Estimated by a model fitted to DFT

Sc at a site normally held by Hf adjacent to a single Si atom replacing O in monoclinic HfO2 (P21/c) was studied in ML-predicted HSE06 (remark: shallow levels aren't counted), where its -2/-3 ionization level above the VBM equals 3.83 eV.

Within ML-HSE06, a nearest-neighbor pair of an extra, interstitial nickel atom and carbon on the oxygen site in theta-Al2O3 (remark: shallow levels aren't counted) is found to have a ε(+1/0) referenced to the valence band edge of 3.41 eV.

One Mg atom in place of a host Si atom paired with the Si_C substitutional defect at nearest-neighbour distance in 4H-SiC (P63mc) was studied in ML-estimated HSE06 (remark: shallow levels aren't counted), where its transition level for +5/+3 relative to the VBM equals 0.1 eV.

Within ML-HSE06, the Ca_Si-Ga_Si complex in α-quartz SiO2 (P3221) (remark: shallow levels aren't counted) is found to have a 0/-1 level relative to the VBM of 2.31 eV.

Within estimated HSE06, a nearest-neighbor pair of a Mn atom occupying a Ga site and Fe on the Ga site in wurtzite GaN (remark: shallow levels aren't counted) is found to have a transition level above valence band (+2/+1) of 0.22 eV.

Within ML-predicted HSE06, Be on Si's site next to Fe on Si's site in beta-Si3N4 (remark: shallow levels aren't counted) is found to have a 0/-1 level, VBM-referenced of 0.82 eV.